ML estimates.

[ML-r2SCAN meta-GGA] largely disordered Lu on amorphous HfSiO4 (remark: a learned potential made the glass; this method failed a lab check): effective work function = 3.64 eV